Rough figures, taken from calculations and perturbed at random

We ran approximate HSE06 on magnesium at a hafnium site paired with substitutional magnesium on the hafnium sublattice in ferroelectric orthorhombic HfO2 (remark: the host may rearrange around Mg_Hf(0)) and found that its stabilization energy of the pair in Mg_Hf(-2) + Mg_Hf(0) → Mg_Hf–Mg_Hf(-2) is 0.82 eV.

We ran approximate HSE06 on a single F interstitial and the F interstitial on neighbouring sites in diamond cubic Si in Fd-3m and found that its binding energy (positive if they attract) (F_i(+1) + F_i(+1) → F_i–F_i(+2)) is 0.37 eV.